Estimates, from a fitted model

For each compound: ML-estimated hardness [GPa]; ML-estimated Debye temperature [K]; ML-estimated melting temperature [K]; ML-estimated shear modulus [GPa]; ML-estimated thermal conductivity [W/(m K)]
intermetallic Cu0.82Sc0.07Zr0.03Al1.08, 8.1 467 1300 66 36.4
intermetallic YbAl2Co, 5.4 313 1400 47.5 15.3
Yb3Ge, 1.38 172 1200 20.4 1.27
SmAsSe, 3.14 278 1900 44.8 1.86
Pr2.86Ho0.14NbO7 (praseodymium holmium niobium oxide), 7.1 417 2300 67 0.87
intermetallic Mn1.4Nb1.6, 7.4 422 2000 86 34.4
Ba2TaTiNi6C4, 8.1 341 1600 59 7.6
SmSc5CrTe6 (samarium scandium chromium telluride), 2.88 252 1700 34.4 1.37
Zn6As5 (zinc arsenide), 3.24 283 1100 35.2 1.83
Fe6Hg3H2S10, 1.87 227 1100 19.8 1.52
Cu1.1Bi0.97Te1.184Pd0.14Pt0.83S1.776, 1.62 180 980 19.8 0.94
Sr2Li3Sn4, 2.22 235 1100 22.2 12.5
intermetallic HfRuVCo, 8.1 322 1800 75 13.6
Zn2Si (zinc silicide), 6.0 413 990 51 8.5
MnTeNiPd, 2.18 189 1200 23.1 12.7
Sm5Bi3S12 (Ia-3d), 2.56 250 1600 33.8 0.81
intermetallic Dy0.01Sr0.99, 0.285 142 1000 5.2 43.3
Ca2Ti4O (calcium titanium oxide), 3.94 393 1500 44.6 4.73
BaAl2GeS6, 4.70 292 1300 21.5 1.01
intermetallic HfAu1.57Al0.43, 4.82 206 1700 51 9.8
Pr1.84Ce0.16Fe14B (praseodymium cerium iron boride), 6.4 353 1500 57 10.4
Ni3Te4 (nickel telluride), 2.50 236 1100 29.3 18.6
MoC, 23.0 756 2900 238 130
SiAl4O4, 10.7 634 1700 62 7.2